ML estimates for materials that may not exist (not first-principles results)

ML-r2SCAN run on Hf2GeAs (space group R-3m) finished: shear modulus of elasticity = 73 GPa
ML-r2SCAN run on Al2O3–crystalline Zr3TiN4 interface (remark: a learned potential made the glass) finished: W_sep (unrelaxed) = 1.6 J/m²
ML-r²SCAN+rVV10 run on a-Ga23As26Te51 (at.%) (remark: a learned potential made the glass) finished: density = 5.3 g cm⁻³
ML-r²SCAN+U run on Cr3Mo2SO16 (space group P-1) finished: hole mass = 13 m_0
ML-r²SCAN+U run on Bi2FeScO6 (space group R3) (remark: without LO-TO splitting) finished: highest phonon wavenumber at q = 0 (without LO–TO splitting) = 660 cm^-1
ML-r2SCAN run on TiFePd6 (space group P63/mmc) finished: shear modulus of elasticity = 74 GPa
ML-r2SCAN run on ScErS3 (space group P21/m) finished: conduction-band effective mass = 0.7 m_0
ML-PBEsol run on (100)-oriented Sc2InAl2 surface (space group P4/mbm) finished: work function Φ = 3.8 eV
ML-HSE06 + spin-orbit coupling run on AlSb/GaAs0.25P0.6875Sb0.0625 heterojunction on a (001) In0.498Ga0.502As substrate (remark: this method failed a lab check) finished: band offset VBM(first layer) − VBM(second layer) = 0.3 eV
ML-r2SCAN run on DySi3SnPt3Au (space group P63mc) (remark: 4f levels left out) finished: predicted bandgap = 0.0 eV
ML-HSE06 run on K2PdSiSb4 (space group I4/mcm) finished: predicted bandgap = 0.7 eV
ML-r²SCAN+rVV10 with HSE06 band edges run on HfO2(010) (Pbca)/BiInO3(100) heterostructure finished: band offset VBM(film) − VBM(substrate) = -1.2 eV
ML-r2SCAN run on Ca3(AsO4)2 (space group C2/c), (111) surface finished: surface energy = 0.7 J/m²
ML-r2SCAN run on scandium niobate (space group I41/a) finished: clamped-ion dielectric permittivity ε(∞) = 5.2
ML-r2SCAN run on ZrO2–crystalline V3MgC4 interface, interfacial oxygen 4.5 nm⁻² (remark: a learned potential made the glass; this method failed a lab check) finished: effective work function = 3.8 eV
ML-r²SCAN+rVV10 run on Tl4TiTe4 (space group R-3) finished: shear modulus of elasticity = 9 GPa
ML-HSE06 run on SnGe2Si (space group I-42d) finished: clamped-ion dielectric permittivity ε(∞) = 15
ML-r²SCAN+rVV10 with HSE06 band edges run on YIr2(100) deposited on ZnSnAs2(101) (remark: this method failed a lab check) finished: ΦBn = 0.3 eV
ML-HSE06 with spin-orbit coupling where it matters, averaged at 300 K, over all directions run on Mg4LuSbTe4 (space group Imm2), carriers: holes finished: avg. mh* at the HSE06 level = 0.5 m_0
ML-r2SCAN run on Y6CuHg3S2 (space group C2/m) finished: heat of formation = -1.0 eV atom⁻¹
ML-r²SCAN+rVV10 with HSE06 band edges run on single-layer BiOBr supported on Cd(0001) (remark: this method failed a lab check) finished: ΦBn = -0.4 eV
ML-r2SCAN run on amorphous P54Sc29Al17 oxide (remark: a learned potential made the glass) finished: static dielectric constant ε0 = 7.2
ML-HSE06 run on (100)-oriented copper zirconate surface (space group P21/c), from the bulk band edges finished: ionization potential = 7.1 eV
ML-r²SCAN+rVV10 run on ZnCu3Cl2(OH)6 homobilayer (remark: this method failed a lab check) finished: interfacial work of separation = 0.74 J/m²